# Predictions of a model fitted to DFT (not simulated directly)

amorphous Zn63Fe19Hf18 oxide was studied in ML-r2SCAN+rVV10 (remark: a learned potential made the glass), where its modulus of elasticity in tension equals 101 GPa. Within ML-r2SCAN+rVV10, a-Si₀.₉N₀.₁:H (10 at.% H, 2.475 g/cm3) (remark: a learned potential made the glass) is found to have a modulus of elasticity in tension of 122 GPa. Within ML-r2SCAN+rVV10, a-WSiOx (W:Si = 82:18) (remark: a learned potential made the glass) is found to have a modulus of elasticity in tension of 39.6 GPa. a-SnZrCaOx (Sn:Zr:Ca = 43:30:27) was studied in ML-r2SCAN+rVV10 (remark: a learned potential made the glass), where its modulus of elasticity in tension equals 112 GPa.